Surrogate-model predictions

{"compound": "cubic diamond (C)", "system": "Si on the C site paired with a Ni_i interstitial", "method": "ML-estimated HSE06", "complex binding energy for total charge -1 [eV]": 0.53}
{"compound": "anatase TiO2", "system": "F-on-O substitution directly beside Si at a site normally held by Ti", "method": "ML-predicted HSE06", "Fermi-level-dependent binding energy at the host's own trapped hole's level [eV]": -0.01}
{"compound": "rhombohedral LaAlO3", "system": "As on Al's site next to a vacancy of Al", "method": "ML-estimated HSE06", "binding energy of the pair in charge state -5 [eV]": -0.67}
{"compound": "beta-Ga2O3", "space_group": "C2/m", "system": "Ca_Ga-P_O pair", "method": "ML-HSE06", "pair binding energy at total charge +2 [eV]": 1.52}